Machine-learning estimates for real and hypothetical materials

crystal; theory; remark; density [g/cm³]
amorphous tungsten zirconium oxynitride (W0.81Zr0.19O1.234N1.051); ML-r2SCAN+rVV10; a learned potential made the glass; 7.56
a-Ge0.69Te0.18Se0.13; ML-r2SCAN+rVV10; a learned potential made the glass; 5.24
amorphous B18Se48Te34; ML-r2SCAN+rVV10; a learned potential made the glass; 4.54
amorphous Si48Ti17P18N17 oxide; ML-r2SCAN+rVV10; a learned potential made the glass; 2.69